| Compound | Functional | Electron barrier [eV] |
|---|---|---|
| Bi(0001)/Ti-terminated CaTiO3(010) (orthorhombic perovskite structure) interface | ML-r²SCAN+rVV10 with HSE06 band edges | 0.79 |
| Fe(110)/LaGaO3(100) (orthorhombic perovskite structure) interface | ML-r²SCAN+rVV10 with HSE06 band edges | 1.72 |
| Zn(0001)/YTaO4(010) (M′-fergusonite structure) interface | ML-r²SCAN+rVV10 with HSE06 band edges | 1.04 |
| TiN(001) on LiGaO2(100) (β-NaFeO2 structure) | ML-r²SCAN+rVV10 with HSE06 band edges | 1.07 |
| Co(0001)/CaWO4(001) (scheelite structure) interface | ML-r²SCAN+rVV10 with HSE06 band edges | 1.36 |
| Al3Sc(111)/KCl(001) (rock salt structure) interface | ML-r²SCAN+rVV10 with HSE06 band edges | 2.63 |
| Mo(110)/Hf-terminated SrHfO3(101) (orthorhombic perovskite structure) interface | ML-r²SCAN+rVV10 with HSE06 band edges | 2.08 |
| Bi(0001)/LiCl(001) (rock salt structure) interface | ML-r²SCAN+rVV10 with HSE06 band edges | 3.97 |
| Cr(110)/GaPO4(01−12) (berlinite structure) interface | ML-r²SCAN+rVV10 with HSE06 band edges | 2.49 |
| Pt(111)/Ti-terminated CaTiO3(010) (orthorhombic perovskite structure) interface | ML-r²SCAN+rVV10 with HSE06 band edges | 1.11 |
| Fe(110)/YF3(010) (β-YF3 structure) interface | ML-r²SCAN+rVV10 with HSE06 band edges | 3.59 |
| Sb(0001)/SnO2(110) (rutile structure) interface | ML-r²SCAN+rVV10 with HSE06 band edges | -0.49 |
| Mo(110)/SiC(11−20) (4H structure) interface | ML-r²SCAN+rVV10 with HSE06 band edges | 1.40 |
| Zn(0001)/MgF2(100) (rutile structure) interface | ML-r²SCAN+rVV10 with HSE06 band edges | 2.16 |
| Pb(001)/BeO(10−10) (wurtzite structure) interface | ML-r²SCAN+rVV10 with HSE06 band edges | 5.03 |
| Cu(111)/SrHfO3(001) (orthorhombic perovskite structure) interface | ML-r²SCAN+rVV10 with HSE06 band edges | 2.14 |